These calculated values have been blurred a little, so none is exact

wurtzite ZnO (space group P63mc), Li_Zn substitution next to magnesium on the zinc site / approximate HSE06 / (0/-1) level measured from the valence band maximum: 0.13 eV
monoclinic ZrO2, nearest-neighbor pair of an O atom at an interstitial site and a Nb atom occupying a Zr site / approximate HSE06 / ε(-1/-2) referenced to the valence band edge: 3.92 eV
B1 MgO, vacant Mg site paired with a H_i interstitial / approximate HSE06 / position of the 0/-1 level above the VBM: 0.57 eV
HfZrO4 (space group Pc), Ga substituting for Hf and a single Y atom replacing Hf on neighbouring sites, an ordered alloy / approximate HSE06 (remark: the host may rearrange around Ga_Hf–Y_Hf(0)) / 0/-1 ionization level above the VBM: 1.42 eV
quartz-type GeO2, nearest-neighbor pair of F replacing an O atom and Al substituting for Ge / approximate HSE06 / energy of the +1/0 transition above the valence band top: 0.69 eV
monoclinic HfO2, Mg on Hf's site next to Sc on Hf's site / approximate HSE06 / location of ε(0/-1) above the valence band edge: 0.93 eV
quartz (SiO2) (space group P3221), N_O-Zr_Si complex / approximate HSE06 / thermodynamic +2/+1 level above the valence band: 1.71 eV
alpha-Al2O3, O interstitial adjacent to the Si-on-Al substitution / approximate HSE06 / -1/-3 level, VBM-referenced: 6.92 eV
elemental silicon, Au on a lattice site next to vanadium at an interstitial site / approximate DFT-HSE06 / transition level above valence band (+1/0): 0.11 eV
hexagonal La2O3, C_O substitution / approximate HSE06 (remark: the host may rearrange around C_O(+4); the host may rearrange around C_O(+2)) / transition level above valence band (+4/+2): 3.47 eV
BN (space group F-43m), C at a site normally held by B paired with an empty N lattice site at nearest-neighbour distance / approximate HSE06 (remark: C_B–v_N(-2) can rearrange into a lower defect; the host may rearrange around C_B–v_N(-2); C_B–v_N can rearrange into a lower defect) / 0/-2 ionization level above the VBM: 5.34 eV
monoclinic Ga2O3, substitutional F on the O site directly beside a vacancy on the Ga sublattice / approximate HSE06 / position of the -1/-2 level above the VBM: 2.3 eV